Estimated by a model fitted to DFT

Q: What does ML-estimated r2SCAN+rVV10 give for Zr5Al3C(0001) grown on Ag2BaSnS4(010) (remark: this method failed a lab check: work of separation)?
A: The work of separation is 2.21 J m⁻².

Task: estimate the ML-estimated r2SCAN+rVV10 result for TlAgTe(001) grown on AlF3(0001).
Answer: work of separation 0.7 J m⁻²

Q: What does ML-estimated r2SCAN+rVV10 give for Fm-3m Ag(110) on P63/mmc Ru(10-10)?
A: The work of separation is 2.91 J m⁻².

Q: What does ML-estimated r2SCAN+rVV10 give for Imma BaPbO3(001) on P3221 SiO2(10-10)?
A: The work of separation is 2.54 J m⁻².

Task: estimate the ML-estimated r2SCAN+rVV10 result for PtSe2(0001) grown on ZrN(100).
Answer: work of separation 1.47 J m⁻²

Q: What does ML-estimated r2SCAN+rVV10 give for Fm-3m ThP(100) on P63/mmc BN(0001) (remark: this method failed a lab check: work of separation)?
A: The work of separation is 0.33 J m⁻².

Task: estimate the ML-estimated r2SCAN+rVV10 result for ZrN(001) (rock salt structure) with a Ba(110) overlayer (remark: this method has passed no lab check, and failed one on pairs that react).
Answer: work of separation 0.98 J m⁻²

Q: What does ML-estimated r2SCAN+rVV10 give for Pd2B(101) grown on MoP(0001)?
A: The work of separation is 4.4 J m⁻².